ML tin diselenide/tin(100) interface by ML-r2SCAN+rVV10 → unrelaxed work of separation W_sep 0.7 J m-2
Li2MgPd2 in P4/mmm by ML-r²SCAN → formation enthalpy -0.5 eV atom⁻¹